Estimates for ideal, clean interfaces

When monoclinic Sr₂Ru₃O₁₀ (101̄) with a fcc Ni (100) overlayer is calculated with ML-r²SCAN+rVV10, the ideal work of separation is 3.12 J/m².